an ML model of a dielectric-dependent hybrid with spin–orbit coupling gives the Bi0.5La0.5YO3–Sr0.5Ba0.5HfO3 heterointerface grown on LaInO3(001) (remark: this method failed a lab check) a hole barrier from the first layer into the second of 1.24 eV.
ML-r²SCAN+rVV10 gives Pmmn CuTe(001) on Im-3m Na(100) (remark: this method failed a lab check) a work of separation of 0.89 J/m².
ML-r²SCAN with HSE06 band edges predicts that La2Sb on a β-Ga2O3(001) substrate (remark: this method failed a lab check) has an electron barrier of -0.13 eV.
ML-r²SCAN+D3 predicts that amorphous Si24Ge14Sb21S41 (remark: a learned potential made the glass) has an estimated gap without tail states of 1.59 eV.